# Machine-learning estimates for possibly hypothetical materials (not first-principles results)

[ML-r2SCAN meta-GGA] LiSnTaO₅ (P2₁/c, monoclinic): minimum lattice thermal conductivity = 1.26 W/(m K)